Machine-learning estimates, not calculations

Task: estimate the ML-predicted r2SCAN+rVV10 result for P63/mmc Re(0001) on P6/mmm TiB2(10-11).
Answer: work of separation 4.57 J/m²

Task: estimate the ML-predicted r2SCAN+rVV10 result for cubic ruthenium aluminide (110) on an orthorhombic zirconium monosilicide (010) substrate.
Answer: work of separation 3.85 J/m²

Q: What does ML-predicted r2SCAN+rVV10 give for Al3Sc(111) on B-ended ZrB2(0001) (aluminium diboride structure) (remark: this method has passed no lab check, and failed one on pairs that react)?
A: The work of separation is 3.94 J/m².

Q: What does ML-predicted r2SCAN+rVV10 give for hexagonal niobium nitride (10-10) on a cubic germanium(110) substrate (remark: this method failed a lab check: work of separation)?
A: The work of separation is 1.31 J/m².

Task: estimate the ML-predicted r2SCAN+rVV10 result for cubic V3Sb(110) on a cubic iron(110) substrate.
Answer: work of separation 5.35 J/m²

Task: estimate the ML-predicted r2SCAN+rVV10 result for cubic ZrMo2(110) on a CsCl-type TmTl(110) substrate.
Answer: work of separation 3.16 J/m²

Q: What does ML-predicted r2SCAN+rVV10 give for the magnesium(0001)/calcium stannate (001) interface (remark: this method failed a lab check: a work of adhesion's change between two substrates)?
A: The work of separation is 3.11 J/m².

Q: What does ML-predicted r2SCAN+rVV10 give for fcc cobalt(100) on a hexagonal magnesium diboride (10-10) substrate?
A: The work of separation is 5.4 J/m².

Q: What does ML-predicted r2SCAN+rVV10 give for tetragonal tungsten monoboride (001) on an enargite Cu3AsS4(110) substrate (remark: this method failed a lab check: work of separation)?
A: The work of separation is 1.7 J/m².

Q: What does ML-predicted r2SCAN+rVV10 give for hexagonal Pm(0001) on a Td-TaIrTe4(001) substrate?
A: The work of separation is 1.96 J/m².

Q: What does ML-predicted r2SCAN+rVV10 give for cubic cobalt aluminide (100) on an orthorhombic germanium selenide (001) substrate (remark: this method failed a lab check: work of separation)?
A: The work of separation is 3.27 J/m².

Task: estimate the ML-predicted r2SCAN+rVV10 result for cubic neodymium monoselenide (100) on a silicon carbide (110) [F-43m] substrate (remark: this method failed a lab check: work of separation).
Answer: work of separation 1.88 J/m²

Task: estimate the ML-predicted r2SCAN+rVV10 result for Fd-3m Bi2Ru2O7(100) on Pnma Sr2Sn(100) (remark: this method failed a lab check: work of separation).
Answer: work of separation 2.78 J/m²

Q: What does ML-predicted r2SCAN+rVV10 give for half-Heusler lithium zinc nitride (100) on a cubic boron arsenide (100) substrate?
A: The work of separation is 3.17 J/m².

Task: estimate the ML-predicted r2SCAN+rVV10 result for cubic Sc3InN(110) on a titanium disilicide (111) [Fddd] substrate.
Answer: work of separation 2.25 J/m²

Q: What does ML-predicted r2SCAN+rVV10 give for tetragonal yttrium disilicide (001) on a hexagonal dysprosium(10-10) substrate?
A: The work of separation is 2.78 J/m².